Estimates, from a fitted model

Parameter used for Cs3Sb0.9Bi1.1Cl9 — ML-estimated forbidden gap: 2.84 electron volts